ML-r2SCAN+rVV10 shifted to the HSE06 gap gives CsCaBr3 [Pnma] a direct contribution to the absorption coefficient at 589 nm of 0 per μm. ML-r2SCAN+rVV10 predicts that In2GeSe5 [Pnma] has an energy difference between the first and second conduction bands of 0.2 eV. ML-r2SCAN+rVV10 gives amorphous Lu80Ta20 oxide (remark: a learned potential made the glass) an avg. bond length of 2.19 Å. ML-r²SCAN gives Zr11C9O2 [C2/m, no. 12] a N(E_F) with SOC of 0.20 per eV per atom. ML-r²SCAN predicts that Hg3Be2Zr3K2Se4O8 [Cm, no. 8] has a r²SCAN energy gap without spin-orbit interaction of 1.8 eV. ML-r2SCAN+rVV10 predicts that a cubic aluminum(110)/cubic strontium fluoride (110) junction has a shortest nearest-neighbour distance across the interface of 1.9 Å. ML-r²SCAN predicts that Ga3Al3Ba10Si11 [P-3, no. 147] has a 633 nm reflectance of 42 %. ML-r²SCAN gives MgZr3N2 [P63/mmc] a P-wave velocity V_P of 6.3 km s⁻¹. ML-r²SCAN gives RbPaVO5 [C2/c] an energy offset ΔE to the next same-spin valence band of 0.04 eV. ML-r²SCAN gives Sc6Cu2ON [P21/m] an Im ε_inter at ħω = 1.25 eV of 20. ML-r²SCAN gives Si4Rh12As [Im-3m, no. 229] a C_abs/V of a small sphere in water (700–1350 nm) of 3.9 μm²/μm³. ML-r²SCAN predicts that Ba6Li9La7P3O22 [P4/mmm] has a solar absorptance of an opaque sample of 83 %. ML-r²SCAN gives ZnTe6S13 [R-3, no. 148] an estimated minimum vertical band gap in the presence of SOC of 1.2 eV. ML-r2SCAN+rVV10 shifted to the HSE06 gap predicts that HgC2NH2I2 [P-1, no. 2] has a double refraction at long wavelengths of 0.23. ML-HSE06 + SOC predicts that the InGaP (In content 93.75%)–Al0.0625Ga0.9375As0.0625Sb0.9375 heterointerface, (001) orientation, at the in-plane lattice constant of InP has an estimated band gap of the first layer of 1.4 eV. ML-r²SCAN predicts that Sc2GaAl [P4/mmm] has a 650 nm reflectance of 60 %.